Approximate values: calculated results with some random noise added.

Method: approximate HSE06; property: binding energy (positive if they attract) (between neutral defects); structure: the In–Li complex (In_Ga–Li_i) in GaN (gallium nitride); value: about -0.09 eV.
The approximate HSE06 data give the binding energy (positive if they attract) (between neutral defects) for the N–Sr complex (N_O–Sr_Zr) in monoclinic ZrO2 (remark: N_O–Sr_Zr(0) has rearranged away from the named sites; the host may rearrange around N_O–Sr_Zr(0); the host may rearrange around Sr_Zr(0)) as 2.5 eV.
Using approximate HSE06, we find that the binding energy (positive if they attract) (between neutral defects) for the Si–Si complex (Si_Y–Si_Y) in bixbyite Y2O3 (remark: the host may rearrange around Si_Y–Si_Y(0)) is 1.65 eV.
The approximate HSE06 prediction for the binding energy (positive if they attract) (between neutral defects) of the Cl–H complex (Cl_Te–H_i) in ZnTe (zinc telluride) is about 2.9 eV.
For Zn on Si's site next to interstitial F in diamond cubic Si (Fd-3m), we find the approximate HSE06 binding energy (positive if they attract) (between neutral defects) to be about 2.43 eV.
The table lists the approximate HSE06 binding energy (positive if they attract) (between neutral defects) for the B–Zn complex (B_Ga–Zn_Ga) in GaN (gallium nitride) as 0.49 eV.
Approximate HSE06 puts the binding energy (positive if they attract) (between neutral defects) for the C–P complex (C_S–P_S) in 2H-MoS2 at about 0.87 eV.
